Approximate values from a learned model (not calculations)

| Formula | Symmetry | Case | Theory | Remark | Result |
|---|---|---|---|---|---|
| melt-quenched amorphous As55Sb10Te35 (at.%) | - | - | ML-r²SCAN+rVV10 | a learned potential made the glass | modulus of elasticity in tension 23.0 GPa |
| WC-type ZrTe(10-11)/TiSi2-type RuAl2(001) | - | - | ML-r²SCAN+rVV10 with HSE06 band edges | this method failed a lab check | Φ_Bn 0.75 eV |
| Mg(0001) coating on YVO4(110) | - | - | ML-r²SCAN+rVV10 | this method failed a lab check | work of separation 0.91 J m-2 |
| hexagonal SbBO3 | P63/m | - | ML-r2SCAN | - | lattice contribution to the thermal conductivity at 300 K (directional average, single isotope per element, r2SCAN + BTE) 2.56 W/mK |
| rhombohedral MnSc3HfSb3S12 | R3 | S-site vacancy (V_S) | ML-r²SCAN+rVV10 with HSE06 band edges | further charges may be stable | donor level (1+/0) above E_v 1.18 eV |
| tetragonal Nb2WGe (niobium tungsten germanide) | P4/mmm | - | ML-r2SCAN | - | estimated band gap E_g 0.00 eV |
| CdS | Fm-3m | La on Cd's site | ML-HSE06 | further charges may be stable | donor level (1+/0) above E_v 1.19 eV |
| melt-quenched amorphous As10Sb49S41 (at.%) | - | - | ML-r²SCAN+D3 | a learned potential made the glass | formation energy -0.08 eV per atom |
| triclinic Zr2SrHBr5 | P-1 | - | ML-r2SCAN | - | average electron effective mass 3.4 m_0 |
| hexagonal HfSi2N4 | P63/m | (10-10) face | ML-r2SCAN | - | specific surface energy 2.03 J m-2 |
| orthorhombic BeGeN2 | Pna21 | - | ML-r2SCAN | - | lattice contribution to the thermal conductivity at 300 K (directional average, single isotope per element, r2SCAN + BTE) 79 W/mK |
| a-La0.6Si0.4O1.7 on 1L WSe2 | - | - | ML-r²SCAN with hybrid band edges | a learned potential made the glass; this method failed a lab check | electron barrier height 2.79 eV |
| SrTiO3/BaTi0.25Ge0.75O3 heterostructure (substrate: Ca0.5Pb0.5Zr0.75Ti0.25O3(001)) | - | - | an ML model of a dielectric-dependent hybrid with spin–orbit coupling | this method failed a lab check | conduction band lineup (second layer measured from the first layer) -0.42 eV |
| monoclinic ScTa3O9 (scandium tantalum oxide) | C2/c | substitutional Mg impurity at the Sc site (Mg_Sc), in the growth regime where the defect forms most readily | ML-r²SCAN with HSE06 band edges | further charges may be stable | ΔH_f (E_F = E_VBM + E_g/2) 0.52 eV |
| orthorhombic HfIrRu intermetallic | Cmcm | - | ML-r2SCAN | - | shear modulus 107 GPa |
| orthorhombic NbZr3Sb2 (niobium zirconium antimonide) | Amm2 | (001) face | ML-r²SCAN+rVV10 | - | specific surface energy 1.61 J m-2 |